Nb (space group P63/mmc, No. 194), dilute Rh impurity / ML-r²SCAN / enthalpy of dissolution of the solute from its elemental form -1.08 eV
SnRu (space group P213, No. 198), one ruthenium and one tin atom with their lattice sites swapped, charge: 0 / ML-r²SCAN / antisite pair formation energy (nearby sites) 2.56 eV
β-gallia-type Ga2O3(100)/K(110) interface / ML-r2SCAN+rVV10 with HSE06 band edges / electron injection barrier -0.31 eV
RhMnP2 (space group P21/m) / ML-r²SCAN / unscreened plasma frequency 2.43 eV
TiGa4O8 (space group C2/m, No. 12), P_O, in the growth that favours it most / ML-r2SCAN with HSE06 band edges (remark: further charges may be stable) / defect formation energy at mid-gap 1.60 eV
ZrNi2Ga/SiGe(110) / ML-r²SCAN / energy per unit interface area 0.26 J/m2
KBS3 (space group P21/c, No. 14), at 300 K / ML-r²SCAN / phonon thermal conductivity of the isotopically pure crystal 0.92 W/(m·K)
InCdSbTe (space group R3m, No. 160), C_Sb / ML-HSE (remark: further charges may be stable) / (0/1−) charge transition level above the VBM 0.01 eV
V4W3Ta (space group Pmmm, No. 47) / ML-r²SCAN / unscreened plasma frequency 6.61 eV
HfPt3/Ga2AsSb(001) / ML-r2SCAN with HSE06 band edges (remark: this method failed a lab check) / electron injection barrier 0.17 eV
CaMgSi2O6 (space group C2/c), N on O's site / ML-DD-RSH-CAM (remark: further charges may be stable) / (0/1−) charge transition level above the VBM 4.26 eV
CaAs2O6 (space group I41md, No. 109), neutral V_O, O-rich / ML-r²SCAN / defect formation energy 2.33 eV
Fe9Co3As4P8 (space group P2/c) / ML-r²SCAN / estimated band-gap energy 0.00 eV
Mg7Mo3O20 (space group Cmmm, No. 65) / ML-r²SCAN / estimated band-gap energy 1.47 eV
IrHf2Ge2 (20-1) (space group C2/m, No. 12) / ML-r²SCAN / vacuum work function 3.87 eV
amorphous SiO2/HfO2 with a mixed-oxide dipole layer (75% Th, 25% Zr) / ML-r²SCAN (remark: a learned potential made the glass; this method failed a lab check; the HfO2 is largely crystalline) / gate threshold voltage shift -0.334 V
C14H15ClN4O (space group R-3, No. 148) / ML-PBE0 (remark: without LO-TO splitting) / top zone-centre optical mode 3355 1/cm
ScPd2Ga/AlGaAs2(110) / ML-r²SCAN / energy per unit interface area 0.55 J/m2
tetragonal MoO2(101)/cubic MgO(100) / ML-r2SCAN+rVV10 (remark: this method failed a lab check) / ideal work of separation (W_sep) 1.73 J/m2
Ba2B4Se13 (space group P21/c, No. 14), Br_Se / ML-DD-RSH-CAM (remark: further charges may be stable) / (1+/0) charge transition level above the VBM 1.08 eV
Ta2HgO6 (space group Pnma, No. 62) / ML-GW (G0W0 from r2SCAN) / estimated band-gap energy 4.11 eV
HfSiS–1L ZrNCl interface / ML-r2SCAN+rVV10 with HSE06 band edges (remark: this method failed a lab check) / electron injection barrier 0.30 eV
CoSi2(110)–1L HfSe2 interface / ML-r2SCAN+rVV10 / unrelaxed work of adhesion 0.56 J/m2
In5Ba3 (space group Cmcm, No. 63), neutral V_In, In-rich / ML-r²SCAN / defect formation energy 1.28 eV